# Machine-learning estimates for materials that may not exist

compound & space group & theory & G [GPa] \\
\hline
Mg$_3$Zn$_4$Co$_3$Ag$_8$Au$_4$ & I4/mmm & ML-r²SCAN & 33 \\
NaBa$_2$Zn & P4/mmm & ML-r²SCAN+rVV10 & 8 \\
Ag$_3$ScO$_3$ & P$\bar{3}$m1 & ML-r²SCAN+rVV10 & 26 \\
In$_3$N & P$\bar{3}$m1 & ML-PBEsol & 21 \\